Calculated results with some random noise added

Task: estimate the approximate HSE06 result for a pair made of a N substitutional on O and a N substitutional on O in B1 magnesia.
Answer: binding energy (positive if they attract) (N_O(-1) + N_O(-1) → N_O–N_O(-2)) -0.79 eV

Q: What does approximate HSE06 give for a pair made of an In substitutional on Ga and a Ca substitutional on Ga in monoclinic gallia?
A: The transition level above valence band (+1/0) is 0.79 eV.

Q: What does approximate HSE06 give for a pair made of a Ta substitutional on Hf and a La substitutional on Hf in ferroelectric orthorhombic hafnium dioxide (remark: some electrons of La_Hf–Ta_Hf(-4) may be the host's own; La_Hf–Ta_Hf(-4) may not be converged; some electrons of Ta_Hf(-3) may be the host's own)?
A: The binding energy (positive if they attract) (La_Hf(-1) + Ta_Hf(-3) → La_Hf–Ta_Hf(-4)) is -0.22 eV.

Q: What does approximate HSE06 give for a pair made of a Zn substitutional on Al and a C substitutional on Al in α-aluminium oxide?
A: The transition level above valence band (+3/+2) is 0.58 eV.

Q: What does approximate HSE06 give for a pair made of a vacancy on the Ga sublattice and a P substitutional on N in wurtzite gallium(III) nitride (space group P63mc) (remark: P_N–v_Ga(0) can rearrange into a lower defect; P_N–v_Ga can rearrange into a lower defect)?
A: The binding energy (positive if they attract) (P_N(0) + v_Ga(0) → P_N–v_Ga(0)) is 2.22 eV.